Within ML-r2SCAN+rVV10, amorphous W42Si32B26 oxynitride with 32% N (remark: a learned potential made the glass) is found to have a material density of 5.14 g/cm^3.
amorphous Si0.58Sn0.42O2 was studied in ML-r2SCAN+rVV10 (remark: a learned potential made the glass), where its material density equals 3.84 g/cm^3.
amorphous Ti0.58N0.33Mo0.09 was studied in ML-r2SCAN meta-GGA (remark: a learned potential made the glass), where its material density equals 5.39 g/cm^3.
amorphous Nb54Zr37Hf9 oxide was studied in ML-r2SCAN+rVV10 (remark: a learned potential made the glass), where its material density equals 5.22 g/cm^3.
amorphous W68P19Ge13 oxide was studied in ML-r2SCAN+rVV10 (remark: a learned potential made the glass), where its material density equals 4.73 g/cm^3.
Within ML-r2SCAN+rVV10, amorphous Hf77La23 oxynitride with 39% N (remark: a learned potential made the glass) is found to have a material density of 8.93 g/cm^3.
amorphous Na23Ta41S36 was studied in ML-r2SCAN+rVV10 (remark: a learned potential made the glass), where its material density equals 7.68 g/cm^3.
Within ML-r2SCAN+rVV10, amorphous In76Sn17W4Si3 oxide (remark: a learned potential made the glass) is found to have a material density of 6.75 g/cm^3.
amorphous Ti59Al26B15 was studied in ML-r2SCAN meta-GGA (remark: a learned potential made the glass), where its material density equals 4.03 g/cm^3.
Within ML-r2SCAN+rVV10, amorphous Si52Ba41Y7 oxide (remark: a learned potential made the glass) is found to have a material density of 4.14 g/cm^3.
amorphous Zr0.84Si0.09Na0.07O1.9 was studied in ML-r2SCAN+rVV10 (remark: a learned potential made the glass), where its material density equals 5.08 g/cm^3.
Within ML-r2SCAN+rVV10, amorphous silicon potassium oxynitride (K/(Si+K) = 0.29, N/(N+O) = 0.3) (remark: a learned potential made the glass) is found to have a material density of 2.51 g/cm^3.
amorphous Zn41Hf35Sn24 oxide was studied in ML-r2SCAN+rVV10 (remark: a learned potential made the glass), where its material density equals 7.44 g/cm^3.
amorphous Se0.76Te0.2Ge0.04 was studied in ML-r2SCAN+rVV10 (remark: a learned potential made the glass), where its material density equals 4.60 g/cm^3.
Within ML-r2SCAN+rVV10, amorphous Se0.59Te0.23Ge0.18 (remark: a learned potential made the glass) is found to have a material density of 4.59 g/cm^3.
Within ML-r2SCAN+rVV10, amorphous Zr0.6Sr0.23Hf0.17O1.77 (remark: a learned potential made the glass) is found to have a material density of 5.82 g/cm^3.